Machine-learning estimates, not calculations

Calculations on YPt2(100) with a NbGa3(101) overlayer with ML-estimated r2SCAN+rVV10 yield a work of interfacial separation of 3.08 J/m^2.
With ML-estimated r2SCAN+rVV10, we obtain for InAs(110) with a Rh2S3(010) overlayer a work of interfacial separation of 1.24 J/m^2.
With ML-estimated r2SCAN+rVV10, we obtain for LuPO4(100) with an InAs(110) overlayer a work of interfacial separation of 0.71 J/m^2.
Calculations on Ca2PI(10-14) with a SnTe(110) overlayer with ML-estimated r2SCAN+rVV10 yield a work of interfacial separation of 0.59 J/m^2.
Calculations on InSb(110) with a Nb4O5(100) overlayer with ML-estimated r2SCAN+rVV10 (remark: this method failed a lab check: work of separation) yield a work of interfacial separation of 1.96 J/m^2.
With ML-estimated r2SCAN+rVV10, we obtain for CdTe(111)B with a HfMo2(111) overlayer (remark: this method failed a lab check: work of separation) a work of interfacial separation of 2.6 J/m^2.
With ML-estimated r2SCAN+rVV10, we obtain for C2/c VS4(11-1) on P4mm BaTiO3(210) a work of interfacial separation of 0.5 J/m^2.
With ML-estimated r2SCAN+rVV10, we obtain for Ag2ZnSnS4(110) with a Pd20Te7(01-12) overlayer (remark: this method failed a lab check: work of separation) a work of interfacial separation of 1.25 J/m^2.
With ML-estimated r2SCAN+rVV10, we obtain for Cu2GeTe3(121) with a ScPt(110) overlayer a work of interfacial separation of 1.74 J/m^2.
With ML-estimated r2SCAN+rVV10, we obtain for Pm-3m TiIr3(110) on F-43m HoAuSn(110) (remark: this method failed a lab check: work of separation) a work of interfacial separation of 3.73 J/m^2.
With ML-estimated r2SCAN+rVV10, we obtain for Xe(111) with a Nb4AlC3(0001) overlayer (remark: this method failed a lab check: work of separation) a work of interfacial separation of 0.26 J/m^2.
With ML-estimated r2SCAN+rVV10, we obtain for orthorhombic CsPbBr3(010) with a NdS(100) overlayer (remark: this method failed a lab check: work of separation) a work of interfacial separation of 0.82 J/m^2.
With ML-estimated r2SCAN+rVV10, we obtain for F-43m BeSe(100) on I4/mmm Ca2ZnN2(001) a work of interfacial separation of 2.02 J/m^2.
With ML-estimated r2SCAN+rVV10, we obtain for BaCu4S3(011) with a Tb2O2Te(103) overlayer a work of interfacial separation of 1.04 J/m^2.
Calculations on Hf5Te4(110) with a NbIr(100) overlayer with ML-estimated r2SCAN+rVV10 yield a work of interfacial separation of 2.86 J/m^2.
With ML-estimated r2SCAN+rVV10, we obtain for AgMg(110) bonded to rock salt-type KCl(110) (remark: this method failed a lab check: a work of adhesion's change between two substrates) a work of separation (WoS) of 0.37 J/m^2.
Calculations on Pt(100) with a Ti3SiC2(10-12) overlayer with ML-estimated r2SCAN+rVV10 yield a work of interfacial separation of 4.78 J/m^2.
With ML-estimated r2SCAN+rVV10, we obtain for Sm(0001) with a Sc2C(01-11) overlayer a work of interfacial separation of 2.14 J/m^2.
With ML-estimated r2SCAN+rVV10, we obtain for TiGa3(001) with a Pd(100) overlayer a work of interfacial separation of 4.22 J/m^2.
Calculations on Co(0001) bonded to orthorhombic perovskite-type LaGaO3(010) with ML-estimated r2SCAN+rVV10 (remark: this method failed a lab check: a work of adhesion's change between two substrates) yield a work of separation (WoS) of 1.98 J/m^2.
With ML-estimated r2SCAN+rVV10, we obtain for Pnma NiGe(001) on I4/m Nb5Te4(100) a work of interfacial separation of 0.65 J/m^2.
With ML-estimated r2SCAN+rVV10, we obtain for Sr2SnS4(100) with a Li2Se(110) overlayer a work of interfacial separation of 0.63 J/m^2.
With ML-estimated r2SCAN+rVV10, we obtain for Cu3Au(111) bonded to Sn-ended orthorhombic perovskite-type SrSnO3(010) (remark: this method failed a lab check: a work of adhesion's change between two substrates) a work of separation (WoS) of 1.46 J/m^2.
With ML-estimated r2SCAN+rVV10, we obtain for SrCO3(101) with a BaHBr(001) overlayer a work of interfacial separation of 0.31 J/m^2.